Estimates from a network trained on simulations for materials that may not exist:

Q: What does ML-r²SCAN, quasi-harmonic to first order give for SrMgSnO4 [P-421m]?
A: The mean linear thermal expansion coefficient at 300 K from r2SCAN is 9.1 10⁻⁶/K.

Task: estimate the ML-r²SCAN result for KZn5FeMo3Pd8 [R3m].
Answer: modulus of rigidity 33.6 GPa

Task: estimate the ML-r²SCAN with HSE06's shift result for non-crystalline (HfO2)0.574(SiO2)0.4(Al2O3)0.026 (remark: a learned potential made the glass; this method failed a lab check).
Answer: predicted Tauc gap 5.87 eV

Q: What does ML-r²SCAN give for PdPt3Ag2 [P-3m1]?
A: The modulus of rigidity is 61 GPa.

Q: What does ML-r²SCAN with hybrid band edges give for a-Ta0.7Hf0.3O2.35 deposited on monolayer WSe2 (remark: a learned potential made the glass; this method failed a lab check)?
A: The ΔE_c (insulator relative to the semiconductor) is 0.53 eV.

Q: What does ML-r²SCAN give for one niobium and one vanadium atom with their lattice sites swapped in Nb3V3Sb2 [Pmm2] (charge: 0)?
A: The formation energy of a pair of neighbouring anti-site defects is 0.24 eV.

Q: What does ML-r²SCAN give for Ba4Ir9O27(01-11) surface [P-3m1]?
A: The E_surf is 0.98 J/m².

Q: What does ML-r²SCAN+rVV10 give for Ge16H28Cl6MgB4 [P-1]?
A: The electron effective mass m* is 1.27 m_e.